AlSi3 gate electrode on ZrO2, with 2 interfacial O atoms per nm²
functional: ML-r2SCAN meta-GGA
remark: a learned potential made the glass; this method failed a lab check
eWF: 3.66 eV

crystalline Zr3Hf gate electrode on ZrO2, with 4.5 interfacial O atoms per nm²
functional: ML-r2SCAN meta-GGA
remark: a learned potential made the glass; this method failed a lab check
eWF: 3.50 eV

crystalline TlPdN2 on amorphous ZrO2 with 2 O/nm² between them
functional: ML-r2SCAN meta-GGA
remark: a learned potential made the glass; this method failed a lab check
eWF: 4.54 eV

Ti3Ca on amorphous HfO2
functional: ML-r2SCAN meta-GGA
remark: a learned potential made the glass; this method failed a lab check
eWF: 3.25 eV

crystalline Ni3Mo on amorphous Al2O3
functional: ML-r2SCAN meta-GGA
remark: a learned potential made the glass; this method failed a lab check
eWF: 4.60 eV

crystalline BeCr gate electrode on ZrO2
functional: ML-r2SCAN meta-GGA
remark: a learned potential made the glass; this method failed a lab check
eWF: 3.89 eV

crystalline IrRu gate electrode on ZrO2, with 7 interfacial O atoms per nm²
functional: ML-r2SCAN meta-GGA
remark: a learned potential made the glass; this method failed a lab check
eWF: 5.77 eV

La3Pt on amorphous SiO2
functional: ML-r2SCAN meta-GGA
remark: a learned potential made the glass; this method failed a lab check
eWF: 3.08 eV

crystalline Nb3HfN4 gate electrode on HfO2
functional: ML-r2SCAN meta-GGA
remark: a learned potential made the glass; this method failed a lab check
eWF: 3.73 eV

Sn3Cr gate electrode on Al2O3, with 2 interfacial O atoms per nm²
functional: ML-r2SCAN meta-GGA
remark: a learned potential made the glass; this method failed a lab check
eWF: 4.51 eV

crystalline Pd3Mo gate electrode on HfO2, with 4.5 interfacial O atoms per nm²
functional: ML-r2SCAN meta-GGA
remark: a learned potential made the glass; this method failed a lab check
eWF: 5.21 eV

Hf3Pt gate electrode on SiO2
functional: ML-r2SCAN meta-GGA
remark: a learned potential made the glass; this method failed a lab check
eWF: 3.71 eV

crystalline Ta3YN4 gate electrode on HfO2
functional: ML-r2SCAN meta-GGA
remark: a learned potential made the glass; this method failed a lab check
eWF: 3.72 eV

CuPt gate electrode on SiO2
functional: ML-r2SCAN meta-GGA
remark: a learned potential made the glass; this method failed a lab check
eWF: 4.67 eV

crystalline HfMn gate electrode on HfO2, with 7 interfacial O atoms per nm²
functional: ML-r2SCAN meta-GGA
remark: a learned potential made the glass; this method failed a lab check
eWF: 3.71 eV

crystalline Nb3HfC4 gate electrode on ZrO2, with 7 interfacial O atoms per nm²
functional: ML-r2SCAN meta-GGA
remark: a learned potential made the glass; this method failed a lab check
eWF: 3.86 eV

Fe3Tc gate electrode on ZrO2
functional: ML-r2SCAN meta-GGA
remark: a learned potential made the glass; this method failed a lab check
eWF: 4.32 eV

Mg3Pt gate electrode on Al2O3, with 2 interfacial O atoms per nm²
functional: ML-r2SCAN meta-GGA
remark: a learned potential made the glass; this method failed a lab check
eWF: 3.51 eV

crystalline CuZrC2 gate electrode on Al2O3, with 7 interfacial O atoms per nm²
functional: ML-r2SCAN meta-GGA
remark: a learned potential made the glass; this method failed a lab check
eWF: 4.60 eV

CaNb gate electrode on SiO2
functional: ML-r2SCAN meta-GGA
remark: a learned potential made the glass; this method failed a lab check
eWF: 2.98 eV

TiCr on amorphous ZrO2
functional: ML-r2SCAN meta-GGA
remark: a learned potential made the glass; this method failed a lab check
eWF: 3.76 eV

AlAg gate electrode on ZrO2, with 7 interfacial O atoms per nm²
functional: ML-r2SCAN meta-GGA
remark: a learned potential made the glass; this method failed a lab check
eWF: 3.86 eV

crystalline TaZrN2 gate electrode on Al2O3
functional: ML-r2SCAN meta-GGA
remark: a learned potential made the glass; this method failed a lab check
eWF: 4.53 eV

Ir3Ba gate electrode on Al2O3, with 4.5 interfacial O atoms per nm²
functional: ML-r2SCAN meta-GGA
remark: a learned potential made the glass; this method failed a lab check
eWF: 3.81 eV

crystalline Nb3WC4 gate electrode on ZrO2
functional: ML-r2SCAN meta-GGA
remark: a learned potential made the glass; this method failed a lab check
eWF: 4.05 eV

largely disordered ReY gate electrode on ZrO2, with 2 interfacial O atoms per nm²
functional: ML-r2SCAN meta-GGA
remark: a learned potential made the glass; this method failed a lab check
eWF: 3.44 eV

Cd3Pb on amorphous ZrO2
functional: ML-r2SCAN meta-GGA
remark: a learned potential made the glass; this method failed a lab check
eWF: 3.98 eV

CrPd on amorphous ZrO2
functional: ML-r2SCAN meta-GGA
remark: a learned potential made the glass; this method failed a lab check
eWF: 4.32 eV

Pt3Y on amorphous HfO2
functional: ML-r2SCAN meta-GGA
remark: a learned potential made the glass; this method failed a lab check
eWF: 4.35 eV

Y3In gate electrode on SiO2
functional: ML-r2SCAN meta-GGA
remark: a learned potential made the glass; this method failed a lab check
eWF: 3.31 eV

Pd3W gate electrode on SiO2
functional: ML-r2SCAN meta-GGA
remark: a learned potential made the glass; this method failed a lab check
eWF: 4.47 eV

crystalline Mo3HfC4 gate electrode on Al2O3
functional: ML-r2SCAN meta-GGA
remark: a learned potential made the glass; this method failed a lab check
eWF: 4.08 eV